Predictions of a model fitted to DFT for possibly hypothetical materials (not calculations).

[ML-r²SCAN+U+rVV10] monoclinic MnH6CI2N (C2/m): m_e* = 3.3 m₀
[ML-r²SCAN+rVV10] tetragonal Y3O3TeCl (P4/nmm): m_e* = 0.90 m₀
[ML-r2SCAN meta-GGA] orthorhombic cadmium selenate (Pnma): m_e* = 0.40 m₀
[ML-r²SCAN+rVV10] tetragonal In2CaTe4 (I422): m_e* = 0.252 m₀
[ML-r²SCAN+U] triclinic CoNi2AsO6 (P1): m_e* = 9.4 m₀
[ML-r²SCAN+U] monoclinic CuFe4Na3O8 (Pc): m_e* = 11.3 m₀
[ML-r2SCAN meta-GGA] monoclinic HfY2K2S6 (C2/m): m_e* = 0.74 m₀
[ML-r2SCAN meta-GGA] monoclinic Sn9Na8K4F30 (C2/c): m_e* = 1.54 m₀
[ML-r²SCAN+rVV10] Cs3Sc3NpS8 (R-3m): m_e* = 3.2 m₀
[ML-r2SCAN meta-GGA] rhombohedral Sr16I7BrN8 (R-3m): m_e* = 0.58 m₀
[ML-r²SCAN+U] monoclinic Zr2Ti3Mn3O16 (Cm): m_e* = 4.3 m₀
[ML-r2SCAN meta-GGA] rhombohedral Tl2MgNa4GeF12 (R-3m): m_e* = 1.01 m₀
[ML-r²SCAN+rVV10] C14H12N2Po4SZn (P-1): m_e* = 2.11 m₀
[ML-r2SCAN meta-GGA] orthorhombic YSi2N3 (Pba2): m_e* = 0.91 m₀
[ML-r²SCAN+rVV10] trigonal ScCaNaCl6 (P-31c): m_e* = 14.7 m₀
[ML-r²SCAN+rVV10] trigonal TcMo8S15 (P3m1): m_e* = 2.9 m₀
[ML-r²SCAN+rVV10] orthorhombic AuSnK2Cl5 (Cmc2_1): m_e* = 0.72 m₀
[ML-r2SCAN meta-GGA] Rb6Nd4Ti3Se6O33 (R-3): m_e* = 7.3 m₀
[ML-r²SCAN+rVV10] monoclinic Cs2CaS2O6 (C2/m): m_e* = 1.57 m₀
[ML-r²SCAN+rVV10] tetragonal SnVSr2Se5 (I-42m): m_e* = 0.65 m₀
[ML-r²SCAN+U] Bi2CoMnO6 (C2): m_e* = 0.75 m₀
[ML-r2SCAN meta-GGA] orthorhombic gadolinium oxycarbonate (Cmcm): m_e* = 3.0 m₀
[ML-r2SCAN meta-GGA] cubic NbSbO5 (P-43n): m_e* = 0.71 m₀
[ML-r²SCAN+rVV10] triclinic NH4TlBr3 (P1): m_e* = 0.49 m₀